# A fitted model's guesses for known or invented materials (not simulated directly)

ML-r²SCAN+U run on Zn2UNaO8 (P-3m1) finished: estimated band gap with spin-orbit coupling = 1.53 eV
ML-HSE06 run on CH4HS2O7 (P21/c) finished: estimated band gap with spin-orbit coupling = 7.57 eV
ML-r²SCAN run on YScPdAg (F-43m) finished: estimated band gap with spin-orbit coupling = 0.00 eV
ML-r²SCAN run on Bi3Ag2La2 (P-1) finished: estimated band gap with spin-orbit coupling = 0.00 eV
ML-r²SCAN run on AuPd6CuIn4Zr5 (P1) finished: estimated band gap with spin-orbit coupling = 0.00 eV
ML-HSE06 run on BaMg5InSbAu5 (P4/mmm) finished: estimated band gap with spin-orbit coupling = 0.00 eV
ML-r²SCAN+rVV10 run on Ba9Sr3In2Bi10 (Imm2) finished: estimated band gap with spin-orbit coupling = 0.39 eV
ML-r²SCAN run on Sn3Zn4Ba (P4/mmm) finished: estimated band gap with spin-orbit coupling = 0.00 eV
ML-HSE06 run on Pd3Ir9Mg6Br4Cl8 (P63/mmc) finished: estimated band gap with spin-orbit coupling = 0.67 eV
ML-r²SCAN run on Al5Pt6Mg (P-43m) finished: estimated band gap with spin-orbit coupling = 0.00 eV
ML-r²SCAN run on W2ErSbO9 (C2/c) (remark: 4f levels left out) finished: estimated band gap with spin-orbit coupling = 3.74 eV
ML-HSE06 run on PdSrF6 (R-3m) finished: estimated band gap with spin-orbit coupling = 4.16 eV